Surrogate-model predictions for known or invented materials (not first-principles results)

crystal  symmetry  functional  R at λ = 650 nm [%]
Ca5ScGa4  P4/mmm, #123  ML-DFT (r2SCAN)  66
Zr4InZnN2  I-4, #82  ML-DFT (r2SCAN)  53
CoWMo  I4mm  ML-DFT (r2SCAN)  61
Sn4Bi4Sb5Pb2O14  P2/c, #13  ML-DFT (r2SCAN)  31
Sr3Ca4GaCoSi3Ni4  R3m  ML-DFT (r2SCAN)  52
Sr3Pt4Bi4  Immm, #71  ML-r²SCAN+rVV10  48
CaRhPdAl  I-4m2, #119  ML-DFT (r2SCAN)  60
LaRhPtIn  P-3m1, #164  ML-DFT (r2SCAN)  54
TiSr  P21/m, #11  ML-DFT (r2SCAN)  53
SrPt5Au7  Imm2, #44  ML-DFT (r2SCAN)  59
Y2SiB2  Cmmm, #65  ML-DFT (r2SCAN)  45
Ti4Mn2O  Fd-3m  ML-DFT (r2SCAN)  54